{"formula": "melt-quenched amorphous Al–Ta–Si–Ti–O (15.5 at.% Al, 12.8 at.% Ta, 3.7 at.% Si, 1.7 at.% Ti and 66.2 at.% O)", "xc": "ML-HSE06", "remark": "a learned potential made the glass", "estimated gap with tail states [eV]": 4.71}
{"formula": "Ta6UPtAc8O32", "sg": "P1", "xc": "ML-r²SCAN", "shear modulus [GPa]": 64}
{"formula": "CdSiSbP", "sg": "I212121", "xc": "ML-r²SCAN", "bulk modulus [GPa]": 62}
{"formula": "Ag2Cs4AsP", "sg": "Amm2", "xc": "ML-r²SCAN+rVV10", "electron effective mass [electron masses]": 0.41}